These calculated values have been blurred a little, so none is exact

approximate HSE06 run on In0.5Ga0.5As, with In and Ga in alternate (001) planes (the real alloy is mostly random), interstitial Ar in the 0 charge state (remark: In r2SCAN, at the highest saddle, a mostly filled level lies 0.19 eV above the host's conduction edge, so with that method's gap the defect may not hold this charge there) finished: migration barrier (within the (0 0 1) plane) = 1.01 eV
approximate HSE06 run on w-AlN, B on Al's site next to C on N's site finished: binding energy of the pair in charge state 0 = 1.07 eV
approximate HSE06 run on 4H-SiC, complex of Mg in place of one Si atom and a F_i interstitial finished: binding energy (positive if they attract) (Fermi level at the valence band's top) = 1.76 eV
approximate HSE06 run on rutile SnO2 [P42/mnm], Zn on Sn's site next to interstitial H (remark: the host may rearrange around Zn_Sn–H_i(+1)) finished: binding energy (positive if they attract) (Zn_Sn(0) + H_i(+1) → Zn_Sn–H_i(+1)) = 0.95 eV
approximate HSE06 run on monoclinic HfO2 [P21/c], nearest-neighbour configuration of Ta at a site normally held by Hf and C substituting for O finished: binding energy (Fermi level at mid-gap) = 0.81 eV
approximate HSE06 run on beta-Si3N4 [P63/m], boron in place of one silicon atom paired with hafnium substituting for silicon (remark: some electrons of B_Si–Hf_Si(-3) may be the host's own; some electrons of Hf_Si(-2) may be the host's own) finished: binding energy associated with B_Si(-1) + Hf_Si(-2) → B_Si–Hf_Si(-3) = -0.55 eV
approximate HSE06 run on diamond-cubic Ge, first-neighbour pair formed by Bi occupying one Ge site and the F interstitial finished: neutral binding energy = 1.18 eV
approximate HSE06 run on zinc-blende GaAs [F-43m], Mg on Ga's site next to Si on As's site finished: binding energy with pair and constituents neutral = 0.72 eV
approximate HSE06 run on hafnon, HfSiO4, interstitial H atom with the V_Si defect as its nearest neighbour (remark: the host may rearrange around v_Si–H_i(+1); the host may rearrange around v_Si–H_i(0)) finished: +1/0 level relative to the VBM = 2.37 eV
approximate HSE06 run on α-Al2O3 [R-3c], Ca_Al-N_O complex finished: E(-1/-2) − E_VBM = 4.61 eV
approximate r2SCAN run on GeO2, Ta atom at an interstitial site carrying total charge +2, α-quartz, unpaired electrons: 1 (remark: In r2SCAN a form with the displaced host atom further from the guest, or the host further rearranged, lies up to 0.3 eV below the lowest compact form) finished: migration enthalpy (along [0 0 1]) = 0.69 eV
approximate HSE06 run on wurtzite GaN, P_N-Li_i complex finished: binding energy (Fermi level at mid-gap) = 0.38 eV
approximate HSE06 run on β-Ga2O3, S_O substitution beside iron replacing a gallium atom (remark: Fe_Ga–S_O(+4) may not be converged; S_O(+4) may not be converged; the host may rearrange around S_O(+4)) finished: fixed-charge binding energy for Fe_Ga(0) + S_O(+4) → Fe_Ga–S_O(+4) = -0.17 eV
approximate HSE06 run on bixbyite In2O3, Zr on In's site next to a vacancy of O finished: binding energy for Zr_In(+1) + v_O(+1) → Zr_In–v_O(+2) = -0.63 eV
approximate HSE06 run on HfZrO4 [Pc], N on O's site next to Sc on Hf's site, an ordered alloy (remark: the host may rearrange around N_O–Sc_Hf(+4)) finished: location of ε(+4/+3) above the valence band edge = 1.09 eV
approximate HSE06 run on ZrO2 [P21/c], +1 state of Ru interstitial, monoclinic, unpaired electrons: 1 finished: rate-limiting migration barrier (within the (1 0 0) plane) = 3.15 eV